ML-hybrid DFT (HSE06) predicts that V4Zn2In5WO20 [P-1] has a high-frequency relative permittivity of 5.00. ML-r²SCAN and r²SCAN+rVV10 predicts that CsRb2VTe4 [P212121] has a high-frequency relative permittivity of 5.56. ML-hybrid DFT (HSE06) predicts that Eu2(Cu2O4)(HPO3)2·4H2O [P-1] has a high-frequency relative permittivity of 2.90. ML-hybrid DFT (HSE06) predicts that HgAl2TeSe3 [P1] has a high-frequency relative permittivity of 6.63. ML-hybrid DFT (HSE06) predicts that FeSiSbO6 [P42nm] has a high-frequency relative permittivity of 4.28. ML-DFT (r2SCAN) predicts that HfW2O8 [P-3m1] has a high-frequency dielectric constant ε∞ (r2SCAN) of 3.46. ML-hybrid DFT (HSE06) gives KSrHfTaN4 [P2/m] a high-frequency relative permittivity of 6.19. ML-hybrid DFT (HSE06) gives HgTaF6 [P-1] a high-frequency relative permittivity of 2.45. ML-r²SCAN+U and HSE06 gives V2O4F [Cc] a high-frequency relative permittivity of 3.91. ML-hybrid DFT (HSE06) gives Ba2Sr2Th3O10 [P4212] a high-frequency relative permittivity of 3.66. ML-hybrid DFT (HSE06) gives K2PbO3 [Cmc21] a high-frequency relative permittivity of 3.22. ML-r²SCAN+U+rVV10 and HSE06 gives Rb3Mn2Br7 [I4/mmm] a high-frequency relative permittivity of 3.06. ML-hybrid DFT (HSE06) gives GeW2AsSe4 [P-6] a high-frequency relative permittivity of 11.6. ML-DFT (r2SCAN) gives AuLaO2 [R-3m] a high-frequency relative permittivity of 4.90. ML-hybrid DFT (HSE06) predicts that Ba2Te3O10 [C2/m] has a high-frequency relative permittivity of 4.11. ML-DFT (r2SCAN) gives Ba3CaSb2S9 [C2/c] a high-frequency relative permittivity of 5.47.